Machine-learning estimates, not calculations

We ran ML-HSE06 on a Hf_B substitution next to Nb in place of one B atom in bulk hexagonal BN and found that its energy lowering upon pairing, Hf_B(-1) + Nb_B(-1) → Hf_B–Nb_B(-2) is 1.32 eV.
When a complex of aluminum on the zinc site and yttrium at a gallium site in crystalline InGaZnO4, with Ga and Zn ordered in rows is calculated with estimated HSE06, the binding energy evaluated at the valence band's top is -0.01 eV.
When rhenium at a germanium site beside a lutetium atom occupying a germanium site in alpha-Ge is calculated with surrogate HSE06 (remark: shallow levels aren't counted), the +1/0 thermodynamic level (from VBM) is 0.5 eV.
When Ca on Sn's site next to Hf on Sn's site in rutile SnO2 (P42/mnm) is calculated with ML-HSE06, the binding energy for E_F pinned at mid-gap is 0.23 eV.
We ran surrogate HSE06 on Fe substituting for Ga directly beside an interstitial O atom in wurtzite GaN (P63mc) and found that its neutral-state association energy is 0.21 eV.
We ran ML-HSE06 on Li substituting for Ti paired with Sn replacing a Sr atom in tetragonal SrTiO3 and found that its binding energy (positive if they attract) (Li_Ti(-3) + Sn_Sr(+2) → Li_Ti–Sn_Sr(-1)) is 0.5 eV.
When the Ga_Zn-Mn_i pair in zincite (ZnO) is calculated with ML-HSE06 (remark: shallow levels aren't counted), the transition level above valence band (+1/0) is 2.51 eV.
When Ge at a site normally held by Y in the first coordination shell of one Sr atom in place of a host Y atom in C-type Y2O3 is calculated with surrogate HSE06 (remark: shallow levels aren't counted), the transition level above valence band (-3/-4) is 5.63 eV.
We ran ML-predicted HSE06 on an extra, interstitial P atom beside Ni substituting for In in zinc-blende InP (F-43m) (remark: shallow levels aren't counted) and found that its 0/-1 level, VBM-referenced is 1.26 eV.
When the Nb_C-V_C pair in TaC (Fm-3m) (rock-salt) is calculated with surrogate r2SCAN, the kinetic barrier to long-range diffusion is 4.32 eV.
When the N interstitial and one Fe atom in place of a host Al atom side by side in wurtzite AlN is calculated with ML-HSE06, the stabilization energy of the pair in Fe_Al(0) + N_i(+1) → Fe_Al–N_i(+1) is 0.63 eV.
We ran surrogate HSE06 on Mg substituting for La paired with Zn in place of one La atom in hexagonal La2O3 and found that its binding energy (positive if they attract) (Mg_La(0) + Zn_La(0) → Mg_La–Zn_La(0)) is 0.66 eV.
When B_int with charge +1 in Si2N2O (Cmc21) (orthorhombic) is calculated with surrogate r2SCAN, the hopping barrier for long-range diffusion is 1.6 eV.
We ran ML-estimated HSE06 on the nearest-neighbour configuration of a single P atom replacing O and W on the Hf sublattice in polar orthorhombic HfO2 and found that its binding energy (positive if they attract) (P_O(-1) + W_Hf(+2) → P_O–W_Hf(+1)) is 1.9 eV.
We ran surrogate HSE06 on a complex of a H atom at an interstitial site and a Na interstitial in 3C-GaP and found that its binding energy in the neutral charge state is 2.13 eV.
We ran estimated r2SCAN on Hf in interstitial configuration with charge +2 in GaAs (F-43m) (zinc-blende) and found that its migration energy is 1.68 eV.
When the Li_Al-C_i pair in θ-Al2O3 is calculated with ML-HSE06, the binding energy (positive if they attract) (Fermi level at the valence band's top) is 2.12 eV.
When Cr migration by the interstitial mechanism in HfZrO4 (Pc) (ordered ferroelectric, charge +3) is calculated with surrogate r2SCAN, the rate-limiting migration barrier is 2.61 eV.
When F at an interstitial site adjacent to substitutional Mg on the Si site in 3C-SiC (F-43m) is calculated with ML-HSE06, the binding energy for all-neutral constituents is 3 eV.
We ran ML-HSE06 on a nearest-neighbor pair of tellurium in place of one oxygen atom and iodine on the oxygen site in bixbyite In2O3 (Ia-3) (remark: shallow levels aren't counted) and found that its transition level above valence band (+7/+5) is 0.31 eV.
We ran surrogate r2SCAN on the La interstitial, q = +3 in ZnS (F-43m) (zinc-blende) and found that its migration barrier is 1.28 eV.
When the Al_Si-Zr_Si pair in beta-Si3N4 (P63/m) is calculated with ML-predicted HSE06, the defect-pair binding energy for Al_Si(-1) + Zr_Si(-2) → Al_Si–Zr_Si(-3) is -0.94 eV.
When F replacing an O atom paired with Se substituting for O in MgO (Fm-3m) is calculated with ML-predicted HSE06, the binding energy (positive if they attract) (F_O(+1) + Se_O(0) + 2 e⁻ → F_O–Se_O(-1)) is 0.28 eV.
We ran ML-estimated HSE06 on N on O's site next to interstitial Be in monoclinic ZrO2 (P21/c) and found that its complex binding energy, N_O(-1) + Be_i(0) → N_O–Be_i(-1) is 0.29 eV.
We ran ML-HSE06 on substitutional cadmium on the copper sublattice paired with a H_i interstitial in cuprite Cu2O (remark: shallow levels aren't counted) and found that its ε(+2/+1) above the valence band maximum is 0.11 eV.
When La on Ge's site next to interstitial Fe in rutile GeO2 (P42/mnm) is calculated with surrogate HSE06, the binding energy for all-neutral constituents is 3.38 eV.
We ran estimated HSE06 on Zr interstitial in charge state 0 in zinc-blende ZnSe and found that its diffusion barrier is 1.29 eV.
When the Be_Mo-V_S complex in bulk 2H-MoS2 is calculated with surrogate HSE06, the binding energy associated with Be_Mo(-1) + v_S(0) → Be_Mo–v_S(-1) is 1.37 eV.
When Be on Si's site next to a vacancy of Ge in zinc-blende SiGe (an ordered alloy) is calculated with ML-predicted HSE06, the association energy for Be_Si(-2) + v_Ge(0) → Be_Si–v_Ge(-2) is 0.59 eV.
We ran estimated r2SCAN on Nb(Al) diffusing via V(Al) in the -1 charge state in AlAs (F-43m) (zinc-blende) and found that its diffusion barrier is 2.01 eV.
When a complex of one B atom in place of a host C atom and the Bi_C substitutional defect at nearest-neighbour separation in diamond is calculated with surrogate HSE06 (remark: shallow levels aren't counted), the +1/0 level, VBM-referenced is 0.89 eV.
When Mg on Ca's site next to Si on Ca's site in fluorite CaF2 is calculated with estimated HSE06 (remark: shallow levels aren't counted), the location of ε(0/-2) above the valence band edge is 8.45 eV.